amorphous S64Bi25Si11 oxide by ML-r²SCAN+rVV10 (remark: a learned potential made the glass) → dens. 4.27 g/cm³
boron silicon oxynitride glass (Si/(B+Si) = 0.38, N/(N+O) = 0.16) by ML-r²SCAN+rVV10 (remark: a learned potential made the glass) → dens. 2.06 g/cm³
Hf0.38Si0.38Te0.24 glass by ML-r²SCAN+rVV10 (remark: a learned potential made the glass) → dens. 8.37 g/cm³
amorphous Si53Sc47 oxynitride with 30% N by ML-r²SCAN+rVV10 (remark: a learned potential made the glass) → dens. 3.19 g/cm³